Surrogate-model predictions for materials that may not exist (not first-principles results)

| crystal | space group | theory | shear modulus [GPa] |
|---|---|---|---|
| In2Cu6Sn5BRh3 | C2/m | ML-r²SCAN | 44.6 |
| PbSi9O20 | P2/c | ML-r2SCAN+rVV10 | 36.3 |
| Cr2RuZn3 | R-3m | ML-r²SCAN | 70 |
| Ba3La21Cu24Ni16 | P1 | ML-r²SCAN | 16.0 |